Estimates, from a fitted model

# ML-estimated band gap [electronvolts]; ML-estimated α_L [10⁻⁶/K]; ML-estimated point of fusion [kelvins]; ML-estimated heat conductivity [W m⁻¹ K⁻¹]; ML-estimated volume per atom [Å³]
Cs1.9Rb0.1EuGeO4 | 2.58 17.6 1400 1.5 20.9
rhombohedral Ag3PSe2.91S0.09 [R3c] | 2.01 18.6 780 0.28 22.8
cubic Sm2Zr1.4Mn0.6O7 [Fd-3m] | 2.75 8.1 2300 1.7 12.89
InHg4As1.3Br4.7 | 2.20 27.8 600 0.35 30.1
RbEr3P6O20 | 7.38 11.6 1500 2.1 13.84
CuCs2Br4O12 | 2.91 31.8 620 1.2 17.97
Li6Ge3Te3S2O22 | 4.79 16.7 970 1.3 12.45
EuYS3 | 1.61 11.0 1700 2.0 23.1